Estimates only: a machine-learned model predicted what each named method would give, and no value below is a calculation or measurement. Some random noise has been added.

For the trap binding energy (last interstitial only, all species neutral, positive if trapped) of one N atom in an interstitial position trapped by the SiV complex in diamond-cubic Ge, surrogate HSE yields about 3.8 eV.
This section concerns vanadium on Si's site next to Zn on Si's site in diamond cubic Si (Fd-3m), whose binding energy (positive if they attract) (between neutral defects) in surrogate HSE is 1.6 eV.
Property: complex binding energy (neutral defects, isolated defects minus complex); system: substitutional Zr paired with interstitial B (Zr(Ge)–B(i)) in Ge; surrogate HSE value: 1.39 eV.
Question: For Pdᵢ–Cuᵢ in zinc-blende SiGe (F4̄3m, #216, an ordered alloy), what is the pairing energy (isolated defects minus complex) for neutral defects in surrogate HSE? Answer: 0.5 eV.
Question: For one Nb atom in an interstitial position held at a vacancy whose nearest neighbours include one B in diamond-cubic Ge (remark: all defects neutral), what is the binding energy of the added interstitial in surrogate HSE? Answer: about 4.4 eV.
